Within ML-HSE06, HgCr$_{5}$S$_{8}$ (C2/m) is found to have an ε$_{∞}$ of 9.1.